Surrogate-model predictions for real and hypothetical materials (not simulated directly).

orthorhombic CaLu2Se4 (Pnma, No. 62), Ca_Lu–Lu_Ca double antisite, charge: 0 by ML-r2SCAN -> energy cost of swapping two nearby atoms 0.65 eV
Ir2NbO2N3 (Cmcm), (010) surface by ML-r2SCAN -> ionisation energy 5.49 eV
tetragonal Cl2F2RaTe (P4mm, No. 99), (110) facet by ML-r2SCAN -> surface energy γ 0.20 J/m2
a-Lu0.7Zr0.3O1.65/1L-MoTe2 stack by ML-r²SCAN with hybrid band edges (remark: a learned potential made the glass; this method failed a lab check) -> conduction band offset (CBO, Lu0.7Zr0.3O1.65 relative to MoTe2) 2.47 eV
trigonal Al2Cu3GaO6 (P-3m1, No. 164), (10-12) facet by ML-r2SCAN -> surface energy γ 1.29 J/m2
hexagonal C2Ta (P6422, No. 181), (10-12) facet by ML-r2SCAN -> surface energy γ 2.35 J/m2
K3NaMnCl6 (R-3c) by ML-r²SCAN+U+rVV10 -> estimated band gap 4.60 eV
orthorhombic Al3GaIn2Zr2 (I222, No. 23), (110) facet by ML-RPBE -> RPBE adsorption energy of H -0.32 eV
1L-BiOBr on a PtTe2 electrode by ML-r²SCAN+rVV10 -> unrelaxed work of separation W_sep 0.22 J/m2
monoclinic Mo2Rb6Se7 (C2, No. 5) by ML-r²SCAN+rVV10 -> G-modulus 7.2 GPa
tetragonal AlCr (P4/nmm, No. 129) by ML-r2SCAN -> plasma frequency ωp 2.93 eV
orthorhombic AgPdZn4 (Cmmm, No. 65), (001) facet by ML-r2SCAN -> surface energy γ 1.09 J/m2
hexagonal LaNb3Se6 (P6322, No. 182) by ML-r2SCAN -> average electron effective mass 0.80 m₀
monoclinic AuMgZr (P21/m, No. 11) by ML-r2SCAN -> estimated band gap 0.00 eV
triclinic O24Sc11V3 (P1, No. 1) by ML-HSE06 -> static dielectric constant κ 26.2
Cu (Fm-3m), dilute Ba solute by ML-r2SCAN -> impurity solution energy relative to its pure element 4.31 eV
tetragonal O10Pb4Ti3 (I4/mmm, No. 139), neutral V_O, O-rich chemical potentials by ML-r2SCAN -> formation enthalpy 4.41 eV
trigonal BrK2 (P-3m1, No. 164), (10-10) facet by ML-r2SCAN -> electron work function 2.14 eV
a-Ga7As29S64 (at.%) by ML-r²SCAN with HSE06's shift (remark: a learned potential made the glass; this method failed a lab check) -> estimated optical band gap (Tauc) 2.04 eV
amorphous Sb30Ge16Si12S38Se4 by ML-r²SCAN+D3 (remark: a learned potential made the glass) -> energy of formation -0.24 eV/atom
orthorhombic BrCdHgN (Pmma, No. 51) by ML-r²SCAN+rVV10 -> G-modulus 10.9 GPa
monoclinic C4H10CuN12 (P21/c, No. 14) by ML-r²SCAN+rVV10 -> average electron effective mass 22.7 m₀
monoclinic F4N2O2Zn (P21/c, No. 14), V_F by ML-r²SCAN+rVV10 with HSE06 band edges (remark: further charges may be stable) -> (0/+1) donor level above the valence band 1.65 eV
In0.875Ga0.125As0.4375P0.5625/AlP, coherently strained to (001)-oriented InP by ML-HSE06 + SOC (remark: this method failed a lab check) -> barrier height for electrons going from In0.875Ga0.125As0.4375P0.5625 to AlP 0.16 eV
Be(0001) on MoC(10−11) (tungsten carbide structure) by ML-r²SCAN+rVV10 (remark: this method failed a lab check) -> work of interfacial separation per unit area 3.30 J/m2
lithium niobate-type LiNbO3(11−20)/Pb(111) interface by ML-r²SCAN+rVV10 (remark: this method failed a lab check) -> work of interfacial separation per unit area 0.36 J/m2
a-HfO2 with a Nb3Zr metal gate, with 2 interfacial O atoms per nm² by ML-r2SCAN (remark: a learned potential made the glass; this method failed a lab check) -> metal gate effective work function 3.72 eV
two-layer NaB(OH)4 slab by ML-r²SCAN+rVV10 (remark: this method failed a lab check) -> separation work 0.563 J/m2
hexagonal CaCu3Mg2 (P63/mmc, No. 194), (11-22) facet by ML-r2SCAN -> electron work function 3.40 eV
bcc wolfram, dilute La impurity by ML-r2SCAN -> impurity solution energy relative to its pure element 4.82 eV
monoclinic CaGa4O7(110)/TiO2(101) [P42/mnm] junction by ML-r²SCAN+rVV10 with HSE06 band edges -> barrier height for holes going from CaGa4O7 to TiO2 -0.92 eV
amorphous SiO2/HfO2 with a mixed-oxide dipole layer (75% Th, 25% In) by ML-r2SCAN (remark: a learned potential made the glass; this method failed a lab check; the HfO2 is largely crystalline) -> Vth change -0.303 V